The following values are all machine-learning estimates of the named functional's results, rather than calculations or measurements. Some random noise has been added.

Applied to Ni(111) on Hf-ended SrHfO3(101) (orthorhombic perovskite type) with chlorine at a coverage of 2/3 ML trapped beneath the film (remark: this method failed a lab check: a work of adhesion's change between two substrates), ML-r2SCAN+rVV10 gives the work of separation after relaxation as about 1.1 J/m2.
The work of separation obtained with ML-r2SCAN+rVV10 for Ag(111) on NiSi2(111) (fluorite type) with titanium at a coverage of 0.86 ML where the two meet (remark: this method has passed no lab check, and failed one on pairs that react) is 2.7 J/m2.
This section concerns bismuth at a site normally held by W as a nearest neighbour of one palladium atom in place of a host W atom in ML WSe2, whose binding energy (drop in energy from two distant neutral defects to one neutral pair) in ML-DFT-HSE06 is about 1.1 eV.
In the ML-DFT-r2SCAN description of one oxygen atom in an interstitial position in the interfacial region of RuO2/Si(110) (remark: an idealized interface), the dopant segregation energy (best interface site relative to the semiconductor interior, negative if the interface is preferred) is -1.5 eV.
For an interstitial zinc atom at the YGa (relaxed from COD 2310244)/Si(111) interface (remark: an idealized interface), the ML-DFT-r2SCAN interfacial dopant segregation energy is -4.0 eV.
